Approximate values from a learned model for real and hypothetical materials (not simulated directly).

Task: estimate the ML-r2SCAN result for LaAuSe4O9 [P1].
Answer: electronic permittivity by r2SCAN 3.80

Task: estimate the ML-r2SCAN+U result for SrVO(PO4) [C2/c].
Answer: bulk modulus 122 GPa

Task: estimate the ML model of the study of adsorption in HSE06+D4 (starting from r2SCAN+rVV10's structures) result for the (11-20) surface of Li4Ag3Ga [R-3].
Answer: adsorption energy of H by HSE06+D4 -0.42 eV

Task: estimate the ML-r2SCAN result for CaSc4Se7 [P1].
Answer: estimated band gap 1.09 eV

Q: What does ML-r2SCAN give for the a-SiO2/phosphorus oxide/a-HfO2 heterostructure with an interlayer cation sheet density of 10.9×10¹⁴ cm⁻² (remark: a learned potential made the glass; this method failed a lab check; the HfO2 is largely crystalline)?
A: The threshold shift is -0.478 V.

Task: estimate the ML-r2SCAN and r2SCAN+rVV10 result for CsRhS2 [R-3m].
Answer: static dielectric constant 11.6

Task: estimate the ML-r2SCAN result for BaLa5Ga3Ag3 [P1].
Answer: formation energy -0.42 eV per atom

Q: What does an ML model of a dielectric-dependent hybrid with spin–orbit coupling give for β-Ga2O3/β-Al1.25Ga0.75O3 on β-Ga2O3(−201) (remark: this method failed a lab check)?
A: The electron barrier from the first layer into the second is 1.03 eV.

Task: estimate the ML-r2SCAN+U result for SbPdSnO6 [P42nm].
Answer: mean electron effective mass 1.46 electron masses

Q: What does ML-r2SCAN give for NbNi3/InAlAs2(001)?
A: The interface energy is 0.92 J/m².

Q: What does ML-r2SCAN, from the Fermi surface give for ZrNbC2 [R-3m]?
A: The mean plasma frequency is 5.84 eV.

Q: What does ML-HSE06 give for La_Sr in orthorhombic inverse perovskite Sr3SiO (remark: further charges may be stable)?
A: The transition level above valence band (+1/0) is 0.69 eV.